Machine-learning estimates, not calculations

Pd(001)/C-terminated W2C(110) (ζ-Fe2N type) by surrogate r²SCAN+rVV10 (remark: this method has passed no lab check, and failed one on pairs that react) → ideal work of separation 3.62 J/m^2
Cmcm HfSi2(001) grown on R-3m Sb2Te3(0001) by surrogate r²SCAN+rVV10 (remark: this method failed a lab check: work of separation) → ideal work of separation 0.66 J/m^2
P63/mmc Ti3SiC2(0001) grown on P-3m1 Sm2O2S(0001) by surrogate r²SCAN+rVV10 (remark: this method failed a lab check: work of separation) → ideal work of separation 2.85 J/m^2
P63/mmc Mo2GaC(0001) grown on Cmcm HfSi2(010) by surrogate r²SCAN+rVV10 → ideal work of separation 5.22 J/m^2
Fm-3m ScSb(100) grown on P63/mmc Mo2GaC(0001) by surrogate r²SCAN+rVV10 → ideal work of separation 3 J/m^2
Y(0001)/PtSi(210) (MnP type) by surrogate r²SCAN+rVV10 (remark: this method has passed no lab check, and failed one on pairs that react) → ideal work of separation 3.44 J/m^2
R-3m Bi(01-15) grown on R-3m YOF(0001) by surrogate r²SCAN+rVV10 (remark: this method failed a lab check: work of separation) → ideal work of separation 0.19 J/m^2
P6322 BaAl2O4(0001) grown on R-3m RbLaSe2(0001) by surrogate r²SCAN+rVV10 → ideal work of separation 0.41 J/m^2
P63/mmc Zr(10-10) on Pnma ZrPtGe(001) by surrogate r²SCAN+rVV10 → ideal work of separation 3.87 J/m^2
Fm-3m TiN(100) on P-3m1 ThCu2P2(0001) by surrogate r²SCAN+rVV10 (remark: this method failed a lab check: work of separation) → ideal work of separation 1.08 J/m^2
R-3m Y2C(0001) grown on P6/mmm YGa2(11-20) by surrogate r²SCAN+rVV10 → ideal work of separation 2.32 J/m^2
P-6m2 ZrTe(10-10) grown on P21/m Ir4Si5(001) by surrogate r²SCAN+rVV10 → ideal work of separation 1.09 J/m^2
Fm-3m TaN(100) grown on I4/mmm La2O2Te(103) by surrogate r²SCAN+rVV10 (remark: this method failed a lab check: work of separation) → ideal work of separation 1.29 J/m^2
P63/mmc Hf(0001) grown on Fddd RuGa2(010) by surrogate r²SCAN+rVV10 (remark: this method failed a lab check: work of separation) → ideal work of separation 3.86 J/m^2
Pm-3m PdCu3(110) grown on Pm-3m Ti3AlN(110) by surrogate r²SCAN+rVV10 → ideal work of separation 4.16 J/m^2
Pm-3m Ni3Ge(100) grown on I41/amd Mo2N(001) by surrogate r²SCAN+rVV10 → ideal work of separation 4.04 J/m^2
Pm-3m RuAl(110) on P63mc CdBr2(0001) [4H polytype] by surrogate r²SCAN+rVV10 (remark: this method failed a lab check: work of separation) → ideal work of separation 0.4 J/m^2
Pnma Ru2Si(100) grown on P6/mmm YbSi2(10-11) by surrogate r²SCAN+rVV10 → ideal work of separation 4.04 J/m^2
I-42d SiO2(001) on P43212 ZnP2(001) by surrogate r²SCAN+rVV10 → ideal work of separation 1.83 J/m^2
P-31m Ta2N(10-10) grown on I4/mmm Mn2Au(110) by surrogate r²SCAN+rVV10 → ideal work of separation 3.13 J/m^2
Pnma NiGe(101) grown on I41/amd MoB(001) by surrogate r²SCAN+rVV10 → ideal work of separation 3.56 J/m^2
Pnma IrSi(101) grown on Fm-3m Rh(100) by surrogate r²SCAN+rVV10 → ideal work of separation 4.55 J/m^2
Pa-3 PdAs2(110) on Fm-3m YSe(100) by surrogate r²SCAN+rVV10 → ideal work of separation 1.56 J/m^2
Pm-3n V3Sb(100) grown on R-3m BaSiF6(10-10) by surrogate r²SCAN+rVV10 (remark: this method failed a lab check: work of separation) → ideal work of separation 0.59 J/m^2